Estimated by a model fitted to DFT

According to ML-estimated r2SCAN+rVV10, cubic LuS(100) with a CuAu-type NbIr(100) overlayer has an interface separation energy of 3.14 J/m².
At the ML-estimated r2SCAN+rVV10 level, orthorhombic ZrGe2(010) with a hexagonal NbN(10-11) overlayer shows an interface separation energy of 3.68 J/m².